Estimated by a model fitted to DFT

- baddeleyite-type hafnium(IV) oxide, complex of a vanadium interstitial defect and Mg on the Hf site: ML-estimated HSE06 (remark: shallow levels aren't counted) (-/2-) charge transition level above the VBM 4.69 eV
- tungstenite (tungsten(IV) sulfide) in P6_3/mmc, F–Zr complex (F_{i}–Zr_{W}): estimated HSE06 (remark: shallow levels aren't counted) (-/2-) charge transition level above the VBM 0.76 eV
- wurtzite zinc monoxide, Fe–Ag complex (FeZn–AgZn): surrogate HSE06 (remark: shallow levels aren't counted) (0/-) charge transition level above the VBM 2.32 eV
- 4H-carborundum in P6_3mc, Cr–Bi complex (CrC–BiC): ML-HSE06 (remark: shallow levels aren't counted) (3+/2+) charge transition level above the VBM 0.65 eV